| Crystal | Symmetry | System | Theory | Remark | Result |
|---|---|---|---|---|---|
| Ni8Ga2P | C2/m, No. 12 | - | ML-r2SCAN meta-GGA | - | second-order elastic constant C13 142 GPa |
| Sc9Tl6O25 | C2, No. 5 | T/K = 300 | ML-r2SCAN+U | - | four-phonon percentage of the total scattering rate of heat-carrying phonons 8.3 |
| Mo6Cu6C | Fd-3m, No. 227 | neutral Cu vacancy (V_Cu), Cu-rich conditions | ML-r2SCAN meta-GGA | - | defect formation energy without geometry optimisation 1.40 eV |
| YHfTiNi3 | P63/mmc | - | ML-r2SCAN meta-GGA | probably metallic, and in good metals electrons carry most of the heat | κL,min 0.84 W/mK |
| VGaSn13Pd20Rh | P3m1, No. 156 | - | ML-r2SCAN meta-GGA | - | maximum ρλ over the transport axes 51 ×10⁻¹⁶ Ω m² |
| Pt3AgZn2 | P4/mmm | - | ML-r2SCAN meta-GGA | - | imaginary part of the interband dielectric function at 3 eV 10.6 |
| Ti8CuRe3 | P4/mmm, No. 123 | - | ML-r2SCAN meta-GGA | - | Re(ε) at 633 nm 4.4 |
| K3YCl6 | P21/c, No. 14 | - | ML-r2SCAN and r2SCAN+rVV10 | - | electronic polarizability αe 23.1 Å³ per formula unit |
| Rb3PuCl7 | P4/mbm, No. 127 | - | ML-r2SCAN+U+rVV10 shifted to the HSE06 gap | - | estimated E_onset − Eg 0.159 eV |
| BaBi2Se4 | Cccm, No. 66 | - | ML-r2SCAN+rVV10 | - | spin-orbit-corrected cohesive energy E_coh 3.30 eV atom⁻¹ |
| Nd2ScAlO6 | P21/c, No. 14 | - | ML-r2SCAN meta-GGA | - | Debye temperature TD 574 K |
| Re6OsIr | Pmm2 | - | ML-r2SCAN meta-GGA | - | visible light transmittance of a 10 nm film 15.0 % |
| CsAcSe2 | R-3m, No. 166 | - | ML-r2SCAN+rVV10 | - | κL,min 0.330 W/mK |
| Ra3(BO3)(AsO4) | C2/c, No. 15 | - | ML-r2SCAN meta-GGA | - | ε_ion 9.7 |
| KCaBr2Cl | Cmcm | - | ML-r2SCAN meta-GGA | - | r2SCAN Eg w/o SOC 5.15 eV |
| La2Co | I4/mcm, No. 140 | - | ML-r2SCAN meta-GGA | - | average phonon wavenumber 83 1/cm |
| CsY2BiO6 | R-3 | - | ML-r2SCAN+U shifted to the HSE06 gap | - | long-wavelength birefringence 0.076 |
| MgAg2Hf6 | Immm, No. 71 | - | ML-r2SCAN meta-GGA | - | ρ0 × λ 25.9 ×10⁻¹⁶ Ω m² |
| zinc oxide (000-1)/barium monosilicide interface | - | - | ML-r2SCAN with HSE06 band edges | this method failed a lab check | Schottky barrier to the valence band 2.44 eV |
| Cu3CrO4 | R3m, No. 160 | - | ML-r2SCAN+U | - | κL,min 1.19 W/mK |
| In5Ga2Pb5 | C2/m, No. 12 | - | ML-r2SCAN+rVV10 | - | volume-normalized absorption cross section of a small nanosphere in water (700–1350 nm) 1.50 μm²/μm³ |
| Sr4P2O(001) deposited on GST124(0001), lattice match 2 | - | - | ML-r2SCAN+rVV10 | - | smallest cross-interface atomic separation 3.14 Å |
| SrMg2As2(10-11) deposited on cobalt sulfarsenide (010) | - | - | ML-r2SCAN+rVV10 | - | potential step due to the interface dipole -1.50 eV |
| Ca3Y3Ga8Pd4 | P4/mmm, No. 123 | - | ML-r2SCAN meta-GGA | - | reflectivity at 650 nm 62.0 % |